Rough figures, taken from calculations and perturbed at random

Compound, Symmetry, Case, Theory, Remark, Result
monoclinic HfO2, P2_1/c, fluorine-hydrogen pair (F_O–H_i), approximate hybrid DFT (HSE06), -, binding energy (positive if they attract) (F_O(+1) + H_i(+1) → F_O–H_i(+2)) 0.11 eV
h-BN, P6_3/mmc, nitrogen-oxygen pair (N_B–O_N), approximate hybrid DFT (HSE06), -, binding energy (positive if they attract) (between neutral defects) 3.75 eV
α-Al2O3, -, carbon-nitrogen pair (C_O–N_O), approximate hybrid DFT (HSE06), C_O–N_O(+5) may not be converged; the host may rearrange around C_O–N_O(+3), transition level above valence band (+5/+3) 1.8 eV
GaAs, -, boron-lithium pair (B_Ga–Li_i), approximate hybrid DFT (HSE06), -, binding energy (positive if they attract) (Fermi level at the valence band's top) -0.1 eV
rutile GeO2, P42/mnm, vacancy of O next to interstitial H, approximate hybrid DFT (HSE06), the atom fills the vacancy, binding energy (positive if they attract) (between neutral defects) 1.6 eV
GaN, -, calcium-cadmium pair (Ca_Ga–Cd_Ga), approximate hybrid DFT (HSE06), -, binding energy (positive if they attract) (Ca_Ga(0) + Cd_Ga(0) → Ca_Ga–Cd_Ga(0)) 0.24 eV
β-Si3N4, P63/m, C on N's site next to interstitial O, approximate hybrid DFT (HSE06), the host may rearrange around C_N–O_i(-3), transition level above valence band (-1/-3) 4 eV
4H-SiC, P63mc, Be on Si's site next to interstitial O, approximate hybrid DFT (HSE06), Be_Si–O_i can rearrange into a lower defect, transition level above valence band (0/-1) 1.6 eV
hafnon (HfSiO4), -, vacancy-hydrogen pair (Vac_Si–H_i), approximate hybrid DFT (HSE06), the host may rearrange around v_Si–H_i(0); v_Si(0) can rearrange into a lower defect; v_Si can rearrange into a lower defect, binding energy (positive if they attract) (between neutral defects) 6.24 eV
monoclinic ZrO2, P2_1/c, chlorine-silicon pair (Cl_O–Si_Zr), approximate hybrid DFT (HSE06), Cl_O–Si_Zr(+5) can rearrange into a lower defect; Cl_O–Si_Zr(+5) may not be converged; the host may rearrange around Cl_O–Si_Zr(+3); the host may rearrange around Cl_O–Si_Zr(+5), transition level above valence band (+5/+3) 0.57 eV
cubic Y2O3, -, germanium-silicon pair (Ge_Y–Si_Y), approximate hybrid DFT (HSE06), some electrons of Ge_Y(-3) may be the host's own; some electrons of Si_Y(-2) may be the host's own, binding energy (positive if they attract) (Fermi level at the conduction band's bottom) -0.33 eV
monoclinic Ga2O3, -, hafnium-magnesium pair (Hf_Ga–Mg_Ga), approximate hybrid DFT (HSE06), -, transition level above valence band (+1/0) 0.14 eV
hexagonal La2O3, P-3m1, Ge on La's site next to Si on La's site, approximate hybrid DFT (HSE06), some electrons of Ge_La–Si_La(-4) may be the host's own; Ge_La–Si_La(-4) may not be converged; the host may rearrange around Ge_La–Si_La(-4), transition level above valence band (-2/-4) 4.92 eV
InGaZnO4, P2/m, "Sn on Ga's site next to a vacancy of Ga, an ordered alloy", approximate hybrid DFT (HSE06), v_Ga can rearrange into a lower defect, binding energy (positive if they attract) (Sn_Ga(+1) + v_Ga(-3) → Sn_Ga–v_Ga(-2)) 0.95 eV
bixbyite In2O3, Ia-3, Mo on In's site next to Sn on In's site, approximate hybrid DFT (HSE06), -, binding energy (positive if they attract) (between neutral defects) -0.31 eV
zircon (ZrSiO4), -, nitrogen-phosphorus pair (N_O–P_Si), approximate hybrid DFT (HSE06), -, binding energy (positive if they attract) (N_O(-1) + P_Si(+1) → N_O–P_Si(0)) 1.16 eV
hexagonal WS2, P6_3/mmc, "Mn_i migration, bulk 2H, +2 charge state, unpaired electrons: 5", approximate DFT (r2SCAN), -, migration barrier (within the (0 0 1) plane) 1.25 eV
zincblende SiGe, -, "boron-carbon pair (B_Ge–C_Si), alloy in an ordered configuration", approximate hybrid DFT (HSE06), B_Ge–C_Si(-1) can rearrange into a lower defect; C_Si(0) can rearrange into a lower defect, binding energy (positive if they attract) (B_Ge(-1) + C_Si(0) → B_Ge–C_Si(-1)) -0.87 eV
C, Fd-3m, N on C's site next to P on C's site, approximate hybrid DFT (HSE06), -, binding energy (positive if they attract) (N_C(+1) + P_C(+1) → N_C–P_C(+2)) -0.77 eV
hexagonal BeO, P6_3mc, "Cl_i migration, wurtzite, -1 charge state", approximate DFT (r2SCAN), -, migration barrier (in all three dimensions) 2.34 eV
Si, -, carbon-cobalt pair (C_Si–Co_i), approximate hybrid DFT (HSE06), -, binding energy (positive if they attract) (Fermi level at mid-gap) 0.08 eV